| Compound | Space group | Case | Theory | Remark | Result |
|---|---|---|---|---|---|
| BP (110) [F-43m] deposited on Ru2B3 (10-10) [P63/mmc] | - | - | ML-r2SCAN+rVV10 | this method failed a lab check | interface separation energy 3.06 J m-2 |
| CaO | #225 | calcium-site scandium (ScCa), at the allowed chemical potentials that minimize its formation energy | ML-r2SCAN with HSE06 band edges | further charges may be stable | formation energy with the Fermi level at midgap -1.52 eV |
| IrWBaO6 | #8 | calculated at 300 K | ML-r²SCAN | - | κ_lat without phonon-isotope scattering 3.14 W/(m K) |
| La5CeSn3BIr2 | #8 | - | ML-r²SCAN | - | heat of formation -0.83 eV atom⁻¹ |
| MgCa3Te4 | #215 | neutral vacant magnesium site (VMg), Mg-rich limit | ML-r2SCAN+rVV10 | - | E_form 4.69 eV |
| La3Pt4Ni7 | C2/m | (111) surface | an ML model of the study of adsorption in HSE06 (starting from r2SCAN's structures) | - | CO adsorption energy (HSE06) -2.22 eV |
| monolayer WSe2 on CoSi2(110) | - | - | ML-r2SCAN+rVV10 with HSE06 band edges | this method failed a lab check | E_c − E_F at the interface 0.86 eV |
| NaAsTe2 | #5 | - | ML-r2SCAN+rVV10 | - | heat of formation -0.42 eV atom⁻¹ |
| W4Re10Zr3BaN26(103) slab | #99 | - | ML-r2SCAN+rVV10 | - | vacuum work function 4.61 eV |
| NbMg2Y3N6 | #12 | niobium-site strontium (SrNb) | an ML model of the study of a defect (r2SCAN, against HSE06's band edges) | further charges may be stable | defect formation energy for a midgap Fermi level, minimized over the allowed atomic chemical potentials 3.05 eV |
| SrIr(BO3)2 | R-3 | - | ML-r²SCAN | - | electron band mass 7.3 m0 |
| Au5Zn2Al3 | #12 | - | ML-PBEsol with spin–orbit coupling | - | electrical resistivity at 300 K 14.5 micro-ohm cm |
| Co2TeS6 | P-31m | - | ML-HSE | - | estimated bandgap energy 0.00 eV |
| Ba7Al4Sb9 | Cm | - | ML-r²SCAN | - | bulk modulus B_0 33.3 GPa |
| ordered Rb0.5Li0.5I | #146 | - | ML-r²SCAN | - | electron band mass 0.35 m0 |
| Cs3RaF5 | I4/mcm | - | ML-r²SCAN | - | hole effective mass m_h* 2.70 m0 |
| Pb-ended PbTiO3 (100)–Ga (010) interface | - | - | ML-r2SCAN+rVV10 | this method failed a lab check | work of interfacial separation per unit area 0.58 J m-2 |
| FeB4 on Si(110), with segregated Pd | - | - | ML-r²SCAN | - | interface energy E_int 0.93 J m-2 |
| CaSi6N8 | #150 | - | ML-r²SCAN | without LO-TO splitting | highest phonon wavenumber at q = 0 (without LO–TO splitting) 1103 cm⁻¹ |
| Ir5NiS8 | #216 | - | ML-r²SCAN | - | intraband plasma frequency 2.11 eV |
| Ti4RbCl11 | #1 | - | ML-r2SCAN+U | - | electron band mass 12.2 m0 |
| EuLiO2(301) slab | #62 | from the bulk band edges | ML-HSE | - | ionization potential (IP) 5.73 eV |
| Y2Cu2S3 | R-3m | - | ML-r²SCAN | - | heat of formation -1.49 eV atom⁻¹ |
| MgSe0.625S0.375/In0.5Al0.1875Ga0.3125As heterojunction, coherently strained to (110)-oriented InP | - | - | ML-HSE06 with spin–orbit coupling | this method failed a lab check | CBM of In0.5Al0.1875Ga0.3125As relative to MgS0.375Se0.625 -0.78 eV |
| amorphous 52Ta2O5-48La2O3 (mol%) | - | - | ML-r2SCAN+rVV10 | a learned potential made the glass | modulus of elasticity in tension 85 GPa |
| Ti8C3ON4 | #166 | - | ML-r²SCAN | - | intraband plasma frequency 5.22 eV |
| a-Ti16Sb21Se63 | - | - | ML-r2SCAN+rVV10 | a learned potential made the glass | modulus of elasticity in tension 25.8 GPa |
| amorphous 69.3ZnO-30.7Ga2O3 (mol%) | - | - | ML-r2SCAN+rVV10 | a learned potential made the glass | formation energy E_f -1.79 eV atom⁻¹ |
| BaRa2Sr3Sn2O2 | P4/mmm | (102) surface | ML-r2SCAN+rVV10 | - | vacuum work function 2.02 eV |
| LiGaN | P-3m1 | - | ML-r²SCAN | - | heat of formation -0.51 eV atom⁻¹ |
| amorphous 69.4Bi2O3-10.8Ga2O3-19.8BaO (mol%) | - | - | ML-r2SCAN+rVV10 | a learned potential made the glass | formation energy E_f -1.50 eV atom⁻¹ |
| CoNbP | #62 | neutral vacant niobium site (VNb), Nb-rich limit | ML-r²SCAN | - | E_form 1.81 eV |